ZrSiS–1L PbI2 interface
functional: ML-r2SCAN+rVV10 with HSE06 band edges
remark: this method failed a lab check
n-type SBH: 0.6 eV

crystalline RuTa/ZrO2 interface, with 7 interfacial O atoms per nm²
functional: ML-DFT-r2SCAN
remark: a learned potential made the glass; this method failed a lab check
eWF: 4.3 eV

CsTh3Nb3C14 (P-1)
functional: ML-r2SCAN, from the Fermi surface
⟨ωp⟩: 2.8 eV

RuO4 (C2/c)
functional: ML-r2SCAN+U
shear modulus of elasticity: 7 GPa

C5H4AgN2O6V (P21/c)
functional: ML-r2SCAN+rVV10
me*: 7 m_0

IrGa on β-Ga2O3(100)
functional: ML-r2SCAN with HSE06 band edges
remark: this method failed a lab check
n-type SBH: 0.5 eV

CsMgVO4 (Pnma), vacant O site (Va_O), under the most favorable growth conditions for the defect
functional: ML-r2SCAN with HSE06 band edges
remark: further charges may be stable
ΔHf (EF = E_VBM + Eg/2): 0.9 eV

LaAlO3/SrZr0.25Sn0.75O3 on GdScO3(001)
functional: an ML model of a dielectric-dependent hybrid+SOC
remark: this method failed a lab check
conduction band offset (SrZr0.25Sn0.75O3 relative to LaAlO3): -0.4 eV